Properties predicted by machine learning for real and hypothetical materials (not simulated directly)

Formula; Symmetry; System; Functional; Solution enthalpy referenced to the pure solute element [eV]
hexagonal V; P6/mmm; dilute solid solution of germanium; ML-DFT (r2SCAN); -1.4